Estimates, from a fitted model

For each compound: ML-estimated Debye temperature Θ_D [K]; ML-estimated bulk modulus K [GPa]; ML-estimated formation enthalpy [eV per atom]
MnTlF5 209, 26.0, -2.41
CaNaP 409, 44.3, -1.01
Mo2AgC2 (P4/mbm) 434, 215, 0.09
EuSbP3 251, 41.6, -0.66
Cu2NiP2 336, 129, -0.25
K2Hg3S4 155, 26.3, -0.68
YFePO 418, 115, -2.13
Cs6Co3Ge2Se10 145, 19.2, -0.94
SrPPt1.53Pd1.47 198, 118, -0.86
W0.85Ta0.15B2 621, 331, -0.36
Gd0.97Tm0.03PdZn (P-62m) 213, 85, -0.71
LiSb 217, 28.8, -0.44
PbIn6S10 240, 56, -0.70
Ce0.32Er0.68 153, 35.3, -0.06
YNi3N 359, 163, -0.66
BaCoP 295, 68, -0.85
SrLa2As2 (I4/mmm) 232, 56, -1.38
Ti0.55W0.45C2 (P6/mmm) 724, 279, -0.31
HfAlCo 347, 148, -0.54
AgNi2Se2 220, 80, -0.26
Ca8Ga7 297, 38.4, -0.49
BaCu2TeS4 245, 44.8, -0.79
Ce2Pt3Si5 (Ibam) 315, 145, -0.99
Ce2GaPt9 246, 185, -0.79
CaMg2Zn10 344, 68, -0.18
NaCaAs 328, 40.9, -1.02
Hf0.63Co0.37C 493, 246, -0.62
YbAg3 186, 72, -0.22
LuN13 212, 13.4, 0.32
Zr5Au3 245, 130, -0.47
SrAg2GeO4 (I222) 254, 82, -1.63
InPd3 (Pm-3m) 269, 157, -0.48